Machine-learning estimates, not calculations

surrogate HSE06 gives the Be_Zn-Li_Zn pair in B4 ZnO a charge-conserving binding energy for Be_Zn(0) + Li_Zn(-1) → Be_Zn–Li_Zn(-1) of 0.03 eV.

estimated HSE06 predicts that the first-neighbour pair formed by Si on the Al sublattice and substitutional La on the Al site in wurtzite AlN (remark: shallow levels aren't counted) has a transition level above valence band (+1/0) of 5.33 eV.

estimated HSE06 gives Ga on Si's site next to Mg on Si's site in β-Si3N4 (remark: shallow levels aren't counted) a ε(+1/0) referenced to the valence band edge of 0 eV.

ML-HSE06 predicts that a complex of copper at an indium site and substitutional hafnium on the indium sublattice in In0.5Ga0.5As, with In and Ga in alternate (001) planes (the real alloy is mostly random) has a pair binding energy at total charge 0 of 0.34 eV.

ML-predicted r2SCAN gives Zn-site Zr with an adjacent Zn vacancy, q = -2 in zinc-blende ZnTe a migration enthalpy of 1.54 eV.

ML-HSE06 gives the nearest-neighbour pair of Sr occupying one Hf site and Na at an interstitial site in monoclinic HfO2 a binding energy (positive if they attract) (between neutral defects) of 4.66 eV.

surrogate HSE06 predicts that vacancy-mediated In_C (V_C partner) carrying total charge -2 in 3C-SiC has a migration barrier of 5.23 eV.

ML-estimated HSE06 gives B in place of one Zr atom next to a Be interstitial in monoclinic ZrO2 (remark: shallow levels aren't counted) a -1/-2 level, VBM-referenced of 5.03 eV.

estimated HSE06 predicts that a complex of Nb in place of one La atom and an extra, interstitial Li atom in hexagonal La2O3 has a neutral complex dissociation energy of 0.62 eV.

ML-HSE06 predicts that a complex of Al replacing a B atom and Si replacing an As atom in cubic BAs [F-43m] (remark: shallow levels aren't counted) has a transition level above valence band (0/-1) of 0.2 eV.

surrogate HSE06 predicts that interstitial Co diffusion in BN [P63/mmc] (hexagonal, charge +3) has a rate-limiting migration barrier of 0.74 eV.

ML-predicted HSE06 predicts that Sr occupying one Ga site as a nearest neighbour of Te occupying one As site in zinc-blende GaAs has a E_B (neutral) of 1.69 eV.

ML-HSE06 predicts that a nearest-neighbor pair of nitrogen in place of one oxygen atom and a boron atom occupying an yttrium site in bixbyite Y2O3 has a binding energy associated with B_Y(0) + N_O(-1) → B_Y–N_O(-1) of 0.66 eV.

ML-estimated HSE06 predicts that the I interstitial in charge state -1 in CaF2 (fluorite-type) has a migration energy of 1.01 eV.

estimated HSE06 gives the Be_i-O_i complex in α-quartz SiO2 [P3221] a complex binding energy, Be_i(0) + O_i(-2) → Be_i–O_i(-2) of 0.87 eV.

estimated HSE06 gives Hf on Ge's site next to interstitial Li in quartz-type GeO2 an equilibrium binding energy at the host's own trapped hole's level of 0 eV.